Learned estimates of DFT results for known or invented materials (not simulated directly).

With ML-r2SCAN, we obtain for the (111) surface of Ag2MnS3 in Fdd2 a surface energy of 0.35 J/m2. With ML-r2SCAN+rVV10, we obtain for the (110) surface of Hf4Sn2Ge9 in P4/nmm a surface energy of 1.26 J/m2. Calculations on the (100) surface of Nd3Lu3Zn2Sn2Se2 in C2 with ML-r2SCAN yield a surface energy of 0.93 J/m2. Calculations on the (001) surface of TaAl5FeCo4 in Pmm2 with ML-r2SCAN yield a surface energy of 2.09 J/m2. Calculations on the (111) surface of Hf6Ta6Al5Cr2Fe5 in Cmmm with ML-r2SCAN yield a surface energy of 2.49 J/m2. With ML-r2SCAN+rVV10, we obtain for the (001) surface of Li2ZrGeSe4 in P2/m a surface energy of 0.38 J/m2. With ML-r2SCAN+D4, we obtain for the (100) surface of BiTe3IrS3 in Immm a surface energy of 0.32 J/m2. Calculations on the (0001) surface of Ni5Al4Ge in R-3m with ML-r2SCAN yield a surface energy of 1.26 J/m2. With ML-r2SCAN, we obtain for the (121) surface of TaMn4 in I4/m a surface energy of 1.97 J/m2. With ML-r2SCAN, we obtain for the (111) surface of Mg3Zr3Ga2Cu4 in Fd-3m a surface energy of 1.54 J/m2. With ML-r2SCAN+rVV10, we obtain for the (101) surface of LaCuBi2 in P4/nmm a surface energy of 0.86 J/m2. With ML-r2SCAN, we obtain for the (001) surface of Li2AuNpO6 in C2/m a surface energy of 0.36 J/m2. With ML-PBEsol, we obtain for the (10-12) surface of Ti2SnPtO6 in P321 a surface energy of 0.82 J/m2. With ML-r2SCAN, we obtain for the (011) surface of RhPt3Ge4 in Pm a surface energy of 1.23 J/m2. Calculations on the (201) surface of SrRh2Bi2 in P4/nmm with ML-r2SCAN yield a surface energy of 0.75 J/m2. With ML-PBEsol, we obtain for the (20-23) surface of Ta2V3Al in P63/mmc a surface energy of 2.86 J/m2. Calculations on the (20-1) surface of BaTiGe2O7 in C2 with ML-r2SCAN yield a surface energy of 1.03 J/m2. With ML-r2SCAN+D4, we obtain for the (221) surface of NdNi12B6 in Cmc21 a surface energy of 2.43 J/m2. Calculations on the (0001) surface of TmCuTe2 in P3m1 with ML-r2SCAN+rVV10 yield a surface energy of 0.43 J/m2. Calculations on the (110) surface of Ga3Ni3Te9W2 in Imm2 with ML-r2SCAN+rVV10 yield a surface energy of 0.46 J/m2. With ML-r2SCAN, we obtain for the (001) surface of TiHo2Rh2 in I4/mmm a surface energy of 1.16 J/m2. With ML-r2SCAN, we obtain for the (121) surface of RhNi2Ge3 in Pnma a surface energy of 1.52 J/m2. Calculations on the (061) surface of FeB in Cmcm with ML-r2SCAN yield a surface energy of 2.41 J/m2. Calculations on the (100) surface of CaSnNbN3 in Cc with ML-r2SCAN yield a surface energy of 0.72 J/m2. With ML-r2SCAN+U, we obtain for the (110) surface of FrMn5In3Br15 in I41/acd a surface energy of 0.17 J/m2. Calculations on the (110) surface of PbIn12Cd3Bi16 in I-43m with ML-r2SCAN yield a surface energy of 0.31 J/m2. Calculations on the (010) surface of SnPb3Cl2 in P-1 with ML-r2SCAN+rVV10 yield a surface energy of 0.27 J/m2. Calculations on the (11-22) surface of Zr2Ta3Ru in P63/mmc with ML-r2SCAN yield a surface energy of 2.56 J/m2. With ML-r2SCAN, we obtain for the (111) surface of Co3Nb in Pm-3n a surface energy of 2.49 J/m2. Calculations on the (011) surface of NaAuH3 in P-1 with ML-r2SCAN yield a surface energy of 0.21 J/m2. With ML-r2SCAN, we obtain for the (10-1) surface of Sr3YFeN4 in P-1 a surface energy of 0.76 J/m2. Calculations on the (21-1) surface of K2CaPbF6 in P21/c with ML-r2SCAN+rVV10 yield a surface energy of 0.44 J/m2.